Surrogate-model predictions

compound; symmetry; system; method; migration barrier [eV]
SiC; P63mc; Bi migration by the vacancy mechanism, 4H, on C's site, paired with a vacancy of C, charge +1; surrogate r2SCAN; 5.79